Surrogate-model predictions

compound & theory & remark & interfacial work of separation [J/m2] \\
\hline
Nb(110) deposited on Cr(100) & ML-r2SCAN+rVV10 & - & 3.31 \\
P21/m HfTe3(001) on Pm-3m RbAu(110) & ML-r2SCAN+rVV10 & this method failed a lab check: work of separation & 0.61 \\
BaSnO$_{3}$(100) deposited on CdTe(100) & ML-r2SCAN+rVV10 & - & 0.78 \\
P63/mmc Hf(0001) on R-3m B13C2(0001) & ML-r2SCAN+rVV10 & - & 5.24 \\
Pm-3m AuZn(110) on P63/mmc Ti3Al(10-10) & ML-r2SCAN+rVV10 & - & 3.34 \\
ScTe(10-10) deposited on Al(110) & ML-r2SCAN+rVV10 & - & 0.51 \\
P63/mmc Ru(0001) on P63/mmc CuS(0001) & ML-r2SCAN+rVV10 & - & 2.67 \\
Zr$_{5}$Te$_{4}$(110) deposited on GeSe(100) & ML-r2SCAN+rVV10 & this method failed a lab check: work of separation & 0.57 \\